# Surrogate-model predictions for possibly hypothetical materials (not first-principles results)

crystal, space group, case, theory, remark, result
TiBa2SiP4, "F222, No. 22", point defect Ti(i), ML-HSE06, further charges may be stable, transition level above valence band (0/-1) 1.39 eV
ScYS2, "R3m, No. 160", "Y–S exchange defect, charge: 0", ML-r2SCAN, -, energy to exchange two nearby atoms 8.21 eV